Within ML-HSE06+D3, Hg3BiBrF14 in I4/mmm is found to have a predicted minimum direct energy gap of 3.75 eV.

Within ML-r2SCAN and HSE06, Ca3Cu3(PO4)4 in P1 is found to have an electronic polarizability volume of 29.3 Å³ per formula unit.

Within ML-r2SCAN+rVV10 with HSE06 band edges, Sn on Cd's site in Cd3BeTe4 in I-42m (in the growth that favours it most) (remark: further charges may be stable) is found to have a ΔEf(q = 0) with the Fermi energy at the VBM of 1.05 eV.

Ba8Y6Lu6Ge8O5 in I4/m was studied in ML-r2SCAN, where its Young's modulus equals 84 GPa.

Within ML-r2SCAN, Sr4N2O in Cmcm is found to have a F_vib(100 K) of 33.5 meV atom⁻¹.

Within ML-r2SCAN+SOC, Rb2Na2TeSeI12 in P4mm is found to have a r2SCAN-calculated gap including spin-orbit effects of 1.17 eV.

Within ML-r2SCAN, Sc3Ru3Ge2As in P-62m is found to have a Debye temperature of 460 K.

Within ML-r2SCAN, Mn4Al3Zn4 in I4/mmm is found to have a ferromagnetic stabilization energy relative to the lowest competing magnetic order of -21 meV per magnetic atom.